Machine-learning estimates, not calculations

When vacancy-mediated Li diffusion on the Cu sublattice in fcc copper is calculated with ML-estimated r²SCAN, the migration barrier is 0.65 eV.